Machine-learning estimates, not calculations

orthorhombic Bi₂S₃(100)/tetragonal SnO₂(110) interface
functional: ML-r2SCAN+rVV10
work of separation: 0.52 J/m²

Cmcm TiSi2(001) on R-3m KErTe2(10-11)
functional: ML-r2SCAN+rVV10
remark: this method failed a lab check: work of separation
work of separation: 0.61 J/m²

Ir(111)/Ta-terminated Ta₂AlC(0001) interface
functional: ML-r2SCAN+rVV10
remark: this method has passed no lab check, and failed one on pairs that react
work of separation: 6.31 J/m²

cubic Ge(100)/orthorhombic BaCu₂S₂(100) interface
functional: ML-r2SCAN+rVV10
work of separation: 1.61 J/m²